Learned estimates of DFT results for materials that may not exist (not first-principles results)

* monolayer BiOCl on Ti3C2Cl2: ML-r²SCAN+rVV10 unrelaxed work of adhesion 0.21 J m⁻²